These calculated values have been blurred a little, so none is exact

Q: What does approximate HSE06 give for the (Al_Si–Al_Si) defect complex in hafnon (HfSiO₄)?
A: The Eb (positive means attraction) for neutral defects is 1.1 eV.

Q: What does approximate HSE06 give for the (Mg_Hf–Mg_Hf) defect complex in baddeleyite-type HfO₂?
A: The Eb (positive means attraction) for Mg_Hf (q = -2) + Mg_Hf (q = 0) → (Mg_Hf-Mg_Hf) (q = -2) is 1.25 eV.

Task: estimate the approximate HSE06 result for the (O_As–O_As) defect complex in cubic AlAs (remark: the host may rearrange around O_As–O_As(0)).
Answer: Eb (positive means attraction) for neutral defects 1.64 eV

Task: estimate the approximate HSE06 result for the (Oᵢ–Oᵢ) defect complex in β-Ga₂O₃.
Answer: (0/2-) thermodynamic transition level above the valence band edge 3.34 eV

Q: What does approximate HSE06 give for the (P_Si–Cᵢ) defect complex in 4H-SiC?
A: The (1+/0) thermodynamic transition level above the valence band edge is 1.35 eV.

Task: estimate the approximate HSE06 result for the (Sc_Al–Nᵢ) defect complex in 2H-AlN.
Answer: Eb (positive means attraction) for Sc_Al (q = 0) + Nᵢ (q = -3) → (Sc_Al-Nᵢ) (q = -3) 0.93 eV

Q: What does approximate r2SCAN give for Al migration by the interstitial mechanism in InGaZnO4 in P2/m (ordered crystalline, charge +3) (remark: r2SCAN's barrier changed by +0.46 eV from the smaller supercell to the larger, so it may not be converged in the cell's size; In r2SCAN a form with the displaced host atom further from the guest, or the host further rearranged, lies up to 0.2 eV below the lowest compact form)?
A: The migration energy along [0 1 0] is 1.27 eV.

Q: What does approximate r2SCAN give for bromine diffusing interstitially in garnet Y₃Al₅O₁₂ in Ia-3d, #230 (charge state -1) (remark: In r2SCAN a form with the displaced host atom further from the guest, or the host further rearranged, lies up to 0.9 eV below the lowest compact form)?
A: The Em (3D) is 1.15 eV.

Task: estimate the approximate HSE06 result for the (As_Si–V_O) defect complex in alpha-quartz SiO₂ in P3₂21, #154.
Answer: Eb (positive means attraction) for neutral defects 2.18 eV

Task: estimate the approximate HSE06 result for the (Sc_Hf–V_O) defect complex in ordered Hf₀.₅Zr₀.₅O₂ in Pc, #7 (atomically ordered alloy).
Answer: (2+/1+) thermodynamic transition level above the valence band edge 0.26 eV

Q: What does approximate r2SCAN give for manganese diffusing interstitially in θ-Al₂O₃ in C2/m, #12 (charge state 0, unpaired electrons: 3)?
A: The migration energy along [0 1 0] is 0.05 eV.

Task: estimate the approximate HSE06 result for Al on Mg's site next to Ti on Mg's site in MgO in Fm-3m.
Answer: Eb (positive means attraction) for Al_Mg (q = +1) + Ti_Mg (q = 0) + e⁻ → (Al_Mg-Ti_Mg) (q = 0) 0.35 eV

Task: estimate the approximate HSE06 result for the (Mg_In–Mo_In) defect complex in c-In₂O₃.
Answer: Eb (positive means attraction) for neutral defects 2.6 eV

Task: estimate the approximate HSE06 result for the (V_Si–V_Si) defect complex in diamond cubic Si in Fd-3m, #227 (remark: the host may rearrange around v_Si(-2)).
Answer: Eb (positive means attraction) for n-type limit, EF = Ec 2.05 eV

Task: estimate the approximate r2SCAN result for Ge migration by the interstitial mechanism in ZnO in P63mc (wurtzite, charge +2) (remark: In r2SCAN a form with the displaced host atom further from the guest, or the host further rearranged, lies up to 0.3 eV below the lowest compact form).
Answer: migration barrier within the (0 0 1) plane 0.17 eV

Q: What does approximate HSE06 give for the (Al_Si–V_O) defect complex in ZrSiO₄ in I4₁/amd, #141?
A: The Eb (positive means attraction) for Al_Si (q = -1) + V_O (q = -1) → (Al_Si-V_O) (q = -2) is -0.62 eV.